Surrogate-model predictions

1. α-quartz silicon(IV) oxide [#154], Ba–Hf defect pair (Ba_Si–Hf_Si): estimated HSE06 complex binding energy (> 0 is attractive) for Ba_Si^2+ + Hf_Si^0 ⇌ (Ba_Si–Hf_Si)^2+ 0.85 eV
2. monoclinic zirconium(IV) oxide [#14], Hf–Na defect pair (Hf_Zr–Na_i): estimated HSE06 complex binding energy (> 0 is attractive) for Hf_Zr^0 + Na_i^- ⇌ (Hf_Zr–Na_i)^- 0.08 eV